Rough figures, taken from calculations and perturbed at random.

For crystalline VN in contact with Al₂O₃, with 7 O/nm² at the interface (remark: a learned potential made the glass; doubtful), the barrier height Φ_Bp expected from approximate r2SCAN with HSE06 band edges is about 2.4 eV.
With the approximate r2SCAN (VASP, relaxed) functional, the Φ_Bn shift for S substituting for Ge in the amorphous Ti₀.₆₂(Si,Ge)0.38 contact film on Si₀.₅Ge₀.₅ (site 8, 9 Ti neighbors, sample 3) works out to -0.08 eV.
Here the E_seg relative to the bulk for Ga for Si in plane 4 (site 1, with 1 Ge and 3 Si as neighbours) at a contact of amorphous Ti0.50(Si,Ge)0.50 on Si0.5Ge0.5, sample 4 is given by approximate r2SCAN (VASP, relaxed) as -0.37 eV.
If approximate dielectric-dependent hybrid with spin–orbit coupling is used for β-In0.25Ga1.75O3/β-AlIn0.5Ga0.5O3 on β-AlIn0.5Ga0.5O3(010), the resulting conduction band offset (β-AlIn₀.₅Ga₀.₅O₃ relative to β-In₀.₂₅Ga₁.₇₅O₃) is about 0.5 eV.
The (2−/0) defect level above the top of the valence band for the Y–vacancy complex (YLa–VO) in hexagonal lanthanum oxide, according to approximate DFT (r2SCAN), is about 4.5 eV.
Evaluating the ΔE_seg (deepest site) for Ta solute in Pd at 600 K with approximate DFT (r2SCAN) gives -0.2 eV.
As for tetragonal NbAs(001)/orthorhombic CoAsS(010) (remark: this method failed a lab check: work of separation), the work of separation with approximate r2SCAN+rVV10 comes out at about 3.17 J m-2.
The short answer is that the approximate r2SCAN+rVV10 with HSE06 band edges barrier height Φ_Bn for the cubic Cu₃Au(111)/trigonal La₂O₂Se(0001) interface (remark: this method failed a lab check: a barrier's change between two metals on one substrate) is 1.49 eV.
Result for interstitial Na diffusion in θ-alumina (q=+1), approximate DFT (r2SCAN) level, upper bound to the energy barrier for migration in three dimensions: 2.54 eV.
For the binding energy (positive means attraction) for (Ti_Hf-V_O)[3−] from Ti_Hf[−] + V_O[2−] of the Ti–vacancy complex (TiHf–VO) in zircon-type hafnium silicate (remark: some electrons of Ti_Hf–v_O(-3) may be the host's own), approximate DFT (r2SCAN) yields about 1.08 eV.
If you need the (2−/0) defect level above the top of the valence band for the F–F complex (Fᵢ–Fᵢ) in alpha-quartz silica (remark: the host may rearrange around F_i–F_i(0)), approximate DFT (r2SCAN) gives about 2.7 eV.
With approximate hybrid DFT (HSE06), the binding energy (positive means attraction) for neutral defects for the P–vacancy complex (PSi–VO) in alpha-quartz silica (P3₂21) is about 2.0 eV.
If you need the rigid work of separation for crystalline TaWN2 on amorphous ZrO2 with 4.5 O/nm² between them (remark: a learned potential made the glass), approximate DFT (r2SCAN) gives 5.0 J m-2.
